Estimates from a network trained on simulations for real and hypothetical materials (not first-principles results)

orthorhombic V$_{3}$Pt$_{4}$Ge$_{2}$Ga$_{2}$ (Immm) | ML-DFT (r2SCAN) | bulk modulus: 157 GPa
orthorhombic BiIn$_{2}$Te$_{3}$ (Immm) | ML-DFT (r2SCAN) | plasma frequency: 4.28 eV